These calculated values have been blurred a little, so none is exact

1. h-BN, N on B's site next to interstitial H: approximate HSE06 (remark: some electrons of N_B–H_i(-3) may be the host's own; N_B–H_i(-3) may not be converged; the host may rearrange around N_B(-1)) energy released by the reaction N_B(-1) + H_i(-1) + e⁻ → N_B–H_i(-3) 2.44 eV
2. HfZrO4 [Pc], migration of interstitial fluorine, ordered ferroelectric, charge -1: approximate HSE06 migration barrier (along [0 0 1]) 0.62 eV
3. hexagonal GaN, Al atom occupying a Ga site next to a F atom at an interstitial site: approximate HSE06 (remark: Al_Ga–F_i can rearrange into a lower defect; F_i can rearrange into a lower defect) pair binding energy (Al_Ga(0) + F_i(-1) → Al_Ga–F_i(-1)) 0.43 eV
4. Si-I, Sb on Si's site next to Te on Si's site: approximate HSE06 binding energy (positive if they attract) (Sb_Si(+1) + Te_Si(+1) → Sb_Si–Te_Si(+2)) -0.11 eV